Learned estimates of DFT results for known or invented materials (not calculations).

SrMnTa2N4 [R-3m] / ML-r2SCAN / optical reflectivity R at 450 nm: 37.5 %
MgTi4Al [No. 35] / ML-r2SCAN / optical reflectivity R at 450 nm: 54.7 %
V5Ga3C [No. 193] / ML-r2SCAN / optical reflectivity R at 450 nm: 48.8 %
CaNi2P2 [I4/mmm] / ML-r2SCAN / optical reflectivity R at 450 nm: 39.8 %
Sr2Au6ZnTl [No. 12] / ML-r2SCAN / optical reflectivity R at 450 nm: 60.0 %
Lu3SeS2 [No. 164] / ML-r2SCAN / optical reflectivity R at 450 nm: 41.4 %
Sc4Mn8Al16In32Pd9 [No. 123] / ML-r2SCAN / optical reflectivity R at 450 nm: 62.5 %
MoPd12Zn3 [No. 123] / ML-r2SCAN / optical reflectivity R at 450 nm: 61.8 %
Ca2Zn3PdIn4 [No. 115] / ML-r2SCAN / optical reflectivity R at 450 nm: 52.3 %
SnP3 [No. 166] / ML-r2SCAN / optical reflectivity R at 450 nm: 44.0 %
Tm14In10Ga13Pd21 [No. 164] / ML-r2SCAN / optical reflectivity R at 450 nm: 49.6 %
MnGaSn2Ir2Rh2 [No. 194] / ML-r2SCAN / optical reflectivity R at 450 nm: 46.3 %
Ca9Ti3AlNi6 [No. 143] / ML-r2SCAN / optical reflectivity R at 450 nm: 50.9 %
NiMo [No. 65] / ML-r2SCAN / optical reflectivity R at 450 nm: 62.0 %
Nb3Ru4Zn [R-3m] / ML-r2SCAN / optical reflectivity R at 450 nm: 60.7 %
BaZn2Si [No. 160] / ML-r2SCAN / optical reflectivity R at 450 nm: 46.4 %
SrRuIr4 [Pmma] / ML-r2SCAN / optical reflectivity R at 450 nm: 64.0 %
Mg9VIn3Pt8 [P31m] / ML-r2SCAN / optical reflectivity R at 450 nm: 56.0 %
AgPd8Sn2 [No. 12] / ML-r2SCAN / optical reflectivity R at 450 nm: 52.7 %
SnY2Te3 [No. 71] / ML-r2SCAN+rVV10 / optical reflectivity R at 450 nm: 37.4 %
Ru2P2Se [No. 62] / ML-r2SCAN+rVV10 / optical reflectivity R at 450 nm: 47.2 %
Li5Pt4Al [C2/m] / ML-r2SCAN / optical reflectivity R at 450 nm: 55.6 %
Au3PGe [Pmmn] / ML-r2SCAN / optical reflectivity R at 450 nm: 53.0 %
Ca6CrInCu2Te8 [No. 119] / ML-r2SCAN+rVV10 / optical reflectivity R at 450 nm: 30.0 %